1. Pm-3m LuPd(100) on Pm-3m BaZrO3(100): ML-r2SCAN+rVV10 minimum distance across the interface d_min 2.28 Å
2. Immm V3B4(110) on Pmc21 InGaN2(010) [wurtzite (10-10)]: ML-r2SCAN+rVV10 minimum distance across the interface d_min 1.61 Å
3. TiN(100)/La4O4Se3(110): ML-r2SCAN+rVV10 minimum distance across the interface d_min 1.95 Å
4. InSb(110)/InGaSb2(001) [zincblende (100)]: ML-r2SCAN+rVV10 minimum distance across the interface d_min 2.78 Å
5. Ti2C(111)/Sc2O2S(0001): ML-r2SCAN+rVV10 minimum distance across the interface d_min 1.96 Å
6. ScVO4(100)/CaMg2Bi2(10-11): ML-r2SCAN+rVV10 minimum distance across the interface d_min 1.95 Å
7. Pmmn Ag3Sn(100) on R-3c Cr2O3(10-11), fit 2: ML-r2SCAN+rVV10 minimum distance across the interface d_min 2.21 Å
8. F-43m ZnS(110) on C2/c GdNbO4(110): ML-r2SCAN+rVV10 minimum distance across the interface d_min 1.96 Å
9. Pm-3m SrTiO3(110) on R-3m RbTbS2(0001): ML-r2SCAN+rVV10 minimum distance across the interface d_min 2.95 Å
10. MgWO4(110)/HfSiO4(110): ML-r2SCAN+rVV10 minimum distance across the interface d_min 2.00 Å
11. Fm-3m Co2FeAl(111) on Pm-3m SmRh(111): ML-r2SCAN+rVV10 minimum distance across the interface d_min 2.41 Å
12. Sr2Nb2O7(010)/Cs2P3(111): ML-r2SCAN+rVV10 minimum distance across the interface d_min 2.92 Å
13. P21/c Pt5Se4(001) on I-42d MgGeAs2(110): ML-r2SCAN+rVV10 minimum distance across the interface d_min 2.41 Å
14. WC(11-20)/hexagonal BN(0001): ML-r2SCAN+rVV10 minimum distance across the interface d_min 2.50 Å
15. Ti3InN(111)/AgGaTe2(101): ML-r2SCAN+rVV10 minimum distance across the interface d_min 2.60 Å
16. NbIr(110)/NbAu2(10-11): ML-r2SCAN+rVV10 minimum distance across the interface d_min 2.58 Å